Calculated results with some random noise added

approximate HSE06 run on polar orthorhombic HfO2, Al_Hf substitution paired with a vacancy on the O site finished: 0/-1 ionization level above the VBM = 4.24 eV
approximate HSE06 run on β-Ga2O3, Fe_Ga substitutional defect immediately neighbouring Sn substituting for Ga finished: +1/0 level, VBM-referenced = 3.51 eV